ML-r2SCAN+rVV10 predicts that amorphous Si76La15Na9 oxide (remark: a learned potential made the glass) has a formation energy relative to the pure elements of -3.07 eV/atom.
ML-r2SCAN+rVV10 gives melt-quenched amorphous B₀.₅₅Y₀.₄₅O₁.₅ (remark: a learned potential made the glass) a formation energy relative to the pure elements of -3.22 eV/atom.
ML-r2SCAN+rVV10 predicts that melt-quenched amorphous In₀.₂As₀.₃₉Te₀.₄₁ (remark: a learned potential made the glass) has a formation energy relative to the pure elements of -0.08 eV/atom.
ML-r²SCAN gives amorphous Fe90P10 (remark: a learned potential made the glass) a formation energy relative to the pure elements of 0.00 eV/atom.
ML-r2SCAN+rVV10 gives melt-quenched amorphous Zr₀.₄₇Al₀.₄₅La₀.₀₈O₁.₇₃₅ (remark: a learned potential made the glass) a formation energy relative to the pure elements of -3.49 eV/atom.
ML-r2SCAN+rVV10 predicts that amorphous Si15Te85 (remark: a learned potential made the glass) has a formation energy relative to the pure elements of 0.08 eV/atom.
ML-r2SCAN+rVV10 predicts that melt-quenched amorphous ZrPYHfOxNy (Zr:P:Y:Hf = 50:34:9:7, O:N = 29:71) (remark: a learned potential made the glass) has a formation energy relative to the pure elements of -2.00 eV/atom.
ML-r2SCAN+rVV10 gives melt-quenched amorphous Zr₀.₇₅Si₀.₂₅O₂ (remark: a learned potential made the glass) a formation energy relative to the pure elements of -3.47 eV/atom.
ML-r²SCAN gives a-Co₀.₆₆Ta₀.₁₇B₀.₁₇ (remark: a learned potential made the glass) a formation energy relative to the pure elements of -0.03 eV/atom.
ML-r2SCAN+rVV10 gives melt-quenched amorphous Al₀.₇₃Hf₀.₁₃Zr₀.₀₈Si₀.₀₆O₁.₆₃₅ (remark: a learned potential made the glass) a formation energy relative to the pure elements of -3.32 eV/atom.
ML-r2SCAN+rVV10 gives melt-quenched amorphous Zr₀.₇₅Bi₀.₁₃Ta₀.₁₂O₁.₉₉₅ (remark: a learned potential made the glass) a formation energy relative to the pure elements of -3.33 eV/atom.
ML-r2SCAN+rVV10 gives amorphous As5Te82Se13 (remark: a learned potential made the glass) a formation energy relative to the pure elements of 0.12 eV/atom.
ML-r2SCAN+rVV10 gives amorphous Si82La18 oxynitride with 19% N (remark: a learned potential made the glass) a formation energy relative to the pure elements of -2.71 eV/atom.
ML-r2SCAN+rVV10 gives amorphous La66Te28P6 oxide (remark: a learned potential made the glass) a formation energy relative to the pure elements of -2.91 eV/atom.
ML-r2SCAN+rVV10 gives a-Hf₀.₅₉Zn₀.₁₃As₀.₂₈ (remark: a learned potential made the glass) a formation energy relative to the pure elements of -0.60 eV/atom.
ML-r²SCAN predicts that melt-quenched amorphous W₀.₃₂Mo₀.₀₈Ti₀.₀₇B₀.₅₃ (remark: a learned potential made the glass) has a formation energy relative to the pure elements of -0.14 eV/atom.